Wherever a method is named below, the value is a machine-learned estimate of what it would give, not a calculation or measurement. Some random noise has been added.

For a complex of Cr on a lattice site and Ge on a lattice site (CrSi–GeSi) in diamond cubic Si (Fd-3m), the E_b (positive = bound) for neutral defects at the ML-HSE06 level of theory is 0.31 eV.
According to ML-r2SCAN+rVV10, the work of separation for the Cr(110)/TaN(10-10) (tungsten carbide structure) junction incorporating 10.5 atoms of chlorine per square nanometre (remark: this method has passed no lab check, and failed one on pairs that react) equals 0.39 J m-2.
At the ML-HSE06 level, the pairing energy (positive means attraction) for neutral pair from neutral constituents for a defect pair of substitutional In and substitutional Mg in diamond-cubic Ge (Fd-3m, no. 227) is 0.4 eV.
System: a P atom occupying an O lattice site next to a Mo atom occupying an Al lattice site in θ-Al2O3; functional: ML-HSE06; E_b (neutral pair from neutral constituents, > 0 is attractive): about 1.8 eV.
Using ML-HSE06, we find that the binding energy (positive if they attract) (between neutral defects) for the titanium–silicon complex (Ti_i–Si_P) in indium phosphide is 2.38 eV.
In this work, the binding energy Eb for neutral pair from neutral constituents (isolated defects minus complex) for the Cu-Ag pair (Cu_Cd–Ag_i) in CdTe at the ML-HSE06 level is about 1.48 eV.
Q: What is the ML-HSE06 binding energy (positive if they attract) (between neutral defects) for a Ni–vacancy defect pair (NiGe–VGe) in α-Ge? A: about 1.0 eV.
Question: For Ir(111) in contact with B-terminated VB2(0001) (aluminium diboride structure) across an interface containing aluminum at an areal density of 9.3 nm^-2 (remark: not checked against measurements), what is the relaxed work of adhesion in ML-r2SCAN? Answer: 3.0 J m-2.
The short answer is that the ML-r2SCAN segregation energy per dopant atom for the BaGe/Si(001) interface with phosphorus substituting for Si (remark: an idealized interface) is about -1.4 eV.
The predicted binding energy (positive if they attract) (between neutral defects) for S_C–Sb_C in 4H-carborundum, using ML-HSE06, is 0.2 eV.
For the capture energy (drop in energy on adding one neutral interstitial to the neutral cluster) for an extra hafnium atom between lattice sites trapped by a vacancy whose nearest neighbours include two N in diamond cubic silicon, the ML-HSE06 value is 3.81 eV.
With the ML-HSE06 functional, the binding energy (positive if they attract) (between neutral defects) for B on Si's site next to interstitial Hf in zinc-blende SiGe (F-43m, an ordered alloy) works out to 1.6 eV.
Density functional theory with ML-r2SCAN puts the segregation energy (best interface site versus semiconductor bulk, negative values favour pile-up) for the silver interstitial in the interfacial region of a-Sc0.6La0.4O1.5/Si(001) (remark: an idealized interface; a learned potential made the glass) at -1.12 eV.
With the ML-r2SCAN+rVV10 functional, the film-substrate work of separation (including relaxation, with the impurity remaining on the surface where it is more stable) for the Sr(001)/LaScO3(100) (orthorhombic perovskite structure) stack with 11.7 atoms/nm² of chlorine between the layers (remark: this method failed a lab check: a work of adhesion's change between two substrates) works out to 0.9 J m-2.
Note on Y on Al's site next to interstitial B in α-Al2O3 (R-3c): complex binding energy for neutral pair from neutral constituents (energy cost of separating the pair) with ML-HSE06 is about 1.4 eV.
